Estimates for ideal, clean interfaces

I41md NbAs(103) on Pm-3m Ba3SnO(111) by ML-r2SCAN+rVV10 => ideal work of separation 1.67 J/m2
cubic YIr2(100) with a cubic NdCd(110) overlayer by ML-r2SCAN+rVV10 => ideal work of separation 3.06 J/m2
tetragonal AgAlS2(101) with a cubic Cu(111) overlayer by ML-r2SCAN+rVV10 (remark: this method failed a lab check: work of separation) => ideal work of separation 1.45 J/m2
cubic NbO(100) with a hexagonal SrAg5(0001) overlayer by ML-r2SCAN+rVV10 => ideal work of separation 2.19 J/m2
hexagonal YB2(11-20) with a cubic ErMg(100) overlayer by ML-r2SCAN+rVV10 => ideal work of separation 2.67 J/m2
rhombohedral PtTe(0001) with a cubic Co(110) overlayer by ML-r2SCAN+rVV10 => ideal work of separation 2.09 J/m2
orthorhombic KAuO2(001) with a cubic Cu3TaSe4(110) overlayer by ML-r2SCAN+rVV10 => ideal work of separation 0.31 J/m2
trigonal Ag2BaS2(0001) with a hexagonal K3As(10-10) overlayer by ML-r2SCAN+rVV10 => ideal work of separation 0.87 J/m2
cubic InSb(111)A with a hexagonal BaAgP(0001) overlayer by ML-r2SCAN+rVV10 => ideal work of separation 0.91 J/m2
hexagonal Ti2GaC(0001) with an orthorhombic Y3Ge5(001) overlayer by ML-r2SCAN+rVV10 => ideal work of separation 3.47 J/m2
hexagonal AlN(11-20) with a cubic Nb3Pt(100) overlayer by ML-r2SCAN+rVV10 (remark: this method failed a lab check: work of separation) => ideal work of separation 3.15 J/m2
cubic Rb2Se(110) with a cubic NiSi2(111) overlayer by ML-r2SCAN+rVV10 (remark: this method failed a lab check: work of separation) => ideal work of separation 0.67 J/m2
rhombohedral Ti5Al2C3(0001) with an orthorhombic FeAl6(001) overlayer by ML-r2SCAN+rVV10 => ideal work of separation 3.85 J/m2
cubic AlAs(110) with a tetragonal W2B(001) overlayer by ML-r2SCAN+rVV10 (remark: this method failed a lab check: work of separation) => ideal work of separation 2.87 J/m2
monoclinic Cu2SiS3(010) with a cubic Ta3Al2C(110) overlayer by ML-r2SCAN+rVV10 (remark: this method failed a lab check: work of separation) => ideal work of separation 2.38 J/m2
cubic SrMg(111) with an orthorhombic YGe(001) overlayer by ML-r2SCAN+rVV10 => ideal work of separation 1.53 J/m2